Estimates, from a fitted model

For each compound: ML-estimated tensile modulus [gigapascals]; ML-estimated melting point T_m [kelvin]; ML-estimated enthalpy of formation from the elements [eV atom⁻¹]; ML-estimated Debye temperature [kelvins]
MoMnCa2O6 156 1737 -2.67 496
Cr0.8V0.2K0.97 15.1 779 0.26 165
CoI3 21.3 564 -0.26 122
Ta0.45Fe0.55 277 1937 -0.16 363
Ti3Si0.92Ge0.08C2 336 2504 -0.90 780
Ar0.97Ir0.03 4.74 101 -0.99 96.1
VB0.95Au0.05 464 2648 -0.77 853
ZnLaBC 143 1670 -0.42 390